| crystal | symmetry | theory | result |
|---|---|---|---|
| Fe8Pd7RhW16 | Pmm2, no. 25 | ML-DFT-r2SCAN | elastic constant (C44) 107.7 GPa |
| Re3N2 | R-3m, no. 166 | ML-DFT-r2SCAN | net magnetic moment 0.000 μB/atom |
| NdSmMo3O12 | Pbcn, no. 60 | ML-r2SCAN shifted to the HSE06 gap | Abbe number 29.5 |
| Ca2La2ReSi8Ni8 | F-43m | ML-DFT-r2SCAN | lowest plasmon 15.9 eV |